Within ML-r2SCAN+rVV10, Ba3Ra3Mg2Np2S12 (space group P2) is found to have a ZPVE of 29.7 meV atom⁻¹. YRuSi (space group Pnma) was studied in ML-DFT-r2SCAN, where its ZPVE equals 36.6 meV atom⁻¹. TiCuB (space group Cmcm) was studied in ML-DFT-r2SCAN, where its ZPVE equals 64.7 meV atom⁻¹. Mn2ScTaO6 (space group P21/c) was studied in ML-r2SCAN+U, where its ZPVE equals 62.0 meV atom⁻¹. MgMnCo2O6 (space group R3) was studied in ML-r2SCAN+U, where its ZPVE equals 82 meV atom⁻¹. Yb4Se3 (space group R-3m) was studied in ML-r2SCAN+rVV10, where its ZPVE equals 19.7 meV atom⁻¹. Dy3Al4NiBO13 (space group P-4) was studied in ML-DFT-r2SCAN, where its ZPVE equals 83 meV atom⁻¹. Within ML-r2SCAN+rVV10, Rb2O (space group R-3m) is found to have a ZPVE of 24.4 meV atom⁻¹. MgSn4O10 (space group Amm2) was studied in ML-r2SCAN+U, where its ZPVE equals 70.5 meV atom⁻¹. Within ML-DFT-r2SCAN, Sr3Pt2O6 (space group C2/c) is found to have a ZPVE of 55.6 meV atom⁻¹. BeTc2Ag2GeTe2O15 (space group P-31c) was studied in ML-DFT-r2SCAN, where its ZPVE equals 69.7 meV atom⁻¹. Within ML-DFT-r2SCAN, HfNb3Ga5 (space group Cccm) is found to have a ZPVE of 32.1 meV atom⁻¹. Within ML-DFT-r2SCAN, Li6Mg2(CO3)4(SO4) (space group Fd-3) is found to have a ZPVE of 103 meV atom⁻¹. Within ML-DFT-r2SCAN, Pr2SiO4(CK2) (space group P-1) is found to have a ZPVE of 60.6 meV atom⁻¹. Within ML-DFT-r2SCAN, CaSeO3 (space group P21) is found to have a ZPVE of 63.6 meV atom⁻¹. IrAs3O9 (space group P-1) was studied in ML-DFT-r2SCAN, where its ZPVE equals 80 meV atom⁻¹.